Read every value below as a machine-learned estimate of what the stated method would give, not as a calculation or measurement. Some random noise has been added.

Note on an As substitutional on S paired with an As substitutional on S in zinc-blende ZnS: pair binding energy (neutral defects, positive = bound) with estimated HSE06 is 1.1 eV.
Method: estimated r2SCAN; property: dopant segregation energy (positive if the dopant prefers the semiconductor interior to every interface site); structure: the Ta_i defect at the interface between Sr and Si(110) (remark: an idealized interface); value: about -1.02 eV.
In estimated HSE06, the pairing energy for neutral defects (energy released on pairing) associated with Te on As's site next to interstitial Hf in zinc-blende AlAs (F-43m) is 0.0 eV.
For a system consisting of a substitutional In atom at the interface of Si(100) with an overlayer of Ga (α-gallium) (remark: an idealized interface), the estimated r2SCAN segregation energy is -1.7 eV.
Within the estimated HSE06 approximation, the binding energy of the added interstitial for diamond-cubic Ge (#227) containing an extra Zn atom between lattice sites attached to the Si3V cluster (remark: all defects neutral) takes the value 5.1 eV.
Estimated r2SCAN puts the minimum segregation energy (interface minus semiconductor interior, at the most favourable site) for a single F interstitial at the interface of Cr$_{3}$Ge on SiGe(100) (remark: an idealized interface) at about -1.9 eV.
For a lithium–phosphorus defect pair ($\mathrm{Li_{i}}$–$\mathrm{P_{Si}}$) in diamond cubic silicon (Fd$\bar{3}$m), the pairing energy (positive = bound) for neutral defects expected from estimated HSE06 is about 0.41 eV.
